Neural-network predictions for real and hypothetical materials (not first-principles results).

Calculations on oxygen vacancy hopping in Bi6Mo3O24Ti4 (space group No. 4) (ion charge: -2, path: the easiest) with ML-HSE06 on a learned potential's paths yield a migration energy ΔEm of 0.64 eV.
Calculations on strontium vacancy hopping in O4Sr2 (space group No. 12) (ion charge: 2, path: the easiest) with ML-HSE06 on a learned potential's paths yield a migration energy ΔEm of 1.17 eV.
Calculations on manganese vacancy hopping in Mg3Mn3O16TcTi4 (space group No. 74) (ion charge: 1, path: the easiest) with ML-r2SCAN on a learned potential's paths yield a migration energy ΔEm of 1.08 eV.
With ML-HSE06 on a learned potential's paths, we obtain for Mn migration by the vacancy mechanism in MgCdMnTe3 (space group P3m1) (charge: 1, path: the easiest) a migration energy ΔEm of 0.92 eV.
Calculations on gallium vacancy hopping in BGa2N7Sr6 (space group No. 159) (ion charge: 1, path: the easiest) with ML-HSE06 on a learned potential's paths yield a migration energy ΔEm of 1.85 eV.
Calculations on Se_{i} diffusion in InPSeZn (space group No. 160) (path: the easiest) with ML-r2SCAN+rVV10 on a learned potential's paths yield a migration energy ΔEm of 0.63 eV.
With ML-r2SCAN on a learned potential's paths, we obtain for molybdenum vacancy hopping in MoY (space group No. 63) (path: the easiest) a migration energy ΔEm of 1.38 eV.
With ML-HSE06 on a learned potential's paths, we obtain for Ag migration by the interstitial mechanism in AgBiMo2O8 (space group C2/m) (charge: 1, path: the easiest) a migration energy ΔEm of 0.80 eV.
With ML-HSE06 on a learned potential's paths, we obtain for rubidium vacancy hopping in NaO4RbY2 (space group No. 194) (ion charge: 2, path: the easiest) a migration energy ΔEm of 0.48 eV.
Calculations on Cd_{i} diffusion in Cd7Te8Zn (space group No. 216) (ion charge: 2, path: the easiest) with ML-HSE06 on a learned potential's paths yield a migration energy ΔEm of 0.60 eV.
Calculations on nitrogen vacancy hopping in C10H13Br2N (space group No. 43) (ion charge: 1, path: the easiest) with ML-HSE06 on a learned potential's paths yield a migration energy ΔEm of 1.26 eV.
Calculations on oxygen vacancy hopping in Ba6O17RbSc7 (space group No. 139) (ion charge: -2, path: the easiest) with ML-r2SCAN on a learned potential's paths yield a migration energy ΔEm of 0.76 eV.
With ML-r2SCAN on a learned potential's paths, we obtain for barium vacancy hopping in BaO3Zr (space group No. 221) (ion charge: 2, path: the easiest) a migration energy ΔEm of 4.32 eV.
Calculations on La migration by the vacancy mechanism in La2Ru3 (space group Fdd2) (path: the easiest) with ML-r2SCAN on a learned potential's paths yield a migration energy ΔEm of 0.75 eV.
With ML-r2SCAN+rVV10 on a learned potential's paths, we obtain for P_{i} diffusion in FeGe4P4 (space group No. 1) (path: the easiest) a migration energy ΔEm of 0.84 eV.
Calculations on N migration by the vacancy mechanism in WN (space group P-6m2) (path: the easiest) with ML-r2SCAN on a learned potential's paths yield a migration energy ΔEm of 1.51 eV.
With ML-r2SCAN on a learned potential's paths, we obtain for platinum vacancy hopping in NiPtTa4 (space group No. 124) (path: the easiest) a migration energy ΔEm of 2.29 eV.
Calculations on yttrium vacancy hopping in Mo2N5Y (space group No. 14) (ion charge: 2, path: the easiest) with ML-r2SCAN on a learned potential's paths yield a migration energy ΔEm of 2.64 eV.
With ML-r2SCAN on a learned potential's paths, we obtain for N migration by the interstitial mechanism in ScAlN2 (space group Pmc21) (path: the easiest) a migration energy ΔEm of 1.35 eV.
With ML-r2SCAN on a learned potential's paths, we obtain for phosphorus vacancy hopping in PY (space group No. 63) (path: the easiest) a migration energy ΔEm of 1.62 eV.
With ML-r2SCAN on a learned potential's paths, we obtain for sulfur vacancy hopping in AlS12Y7 (space group No. 15) (ion charge: -2, path: the easiest) a migration energy ΔEm of 1.45 eV.
With ML-r2SCAN on a learned potential's paths, we obtain for Nb migration by the interstitial mechanism in Nb3Al (space group P63/mmc) (path: the easiest) a migration energy ΔEm of 0.26 eV.
With ML-r2SCAN on a learned potential's paths, we obtain for sulfur vacancy hopping in Al2BiS4 (space group No. 126) (ion charge: -2, path: the easiest) a migration energy ΔEm of 1.14 eV.
With ML-r2SCAN on a learned potential's paths, we obtain for Si migration by the interstitial mechanism in MoSi2 (space group R-3m) (path: the easiest) a migration energy ΔEm of 0.66 eV.
Calculations on Mg_{i} diffusion in Cd3MgS4 (space group No. 215) (ion charge: 2, path: the easiest) with ML-HSE06 on a learned potential's paths yield a migration energy ΔEm of 1.14 eV.
With ML-HSE06 on a learned potential's paths, we obtain for Mo_{i} diffusion in Mo2O11V2 (space group No. 31) (ion charge: 2, path: the easiest) a migration energy ΔEm of 1.57 eV.
With ML-r2SCAN on a learned potential's paths, we obtain for O_{i} diffusion in NbO3Ra (space group No. 221) (path: the easiest) a migration energy ΔEm of 0.54 eV.
Calculations on sulfur vacancy hopping in BS2Tl (space group No. 166) (ion charge: -2, path: the easiest) with ML-r2SCAN+rVV10 on a learned potential's paths yield a migration energy ΔEm of 0.83 eV.
With ML-HSE06 on a learned potential's paths, we obtain for S_{i} diffusion in Ge2S3 (space group No. 62) (ion charge: 2, path: the easiest) a migration energy ΔEm of 0.47 eV.
Calculations on Li_{i} diffusion in CaLi2Mn2P9 (space group No. 21) (ion charge: 2, path: the easiest) with ML-HSE06 on a learned potential's paths yield a migration energy ΔEm of 0.46 eV.
With ML-HSE06 on a learned potential's paths, we obtain for Ca migration by the interstitial mechanism in HgCa2O3 (space group R-3m) (charge: 2, path: the easiest) a migration energy ΔEm of 0.61 eV.
With ML-r2SCAN on a learned potential's paths, we obtain for Sc_{i} diffusion in Ge4Pd2S32Sc5Ti18 (space group No. 8) (path: the easiest) a migration energy ΔEm of 1.73 eV.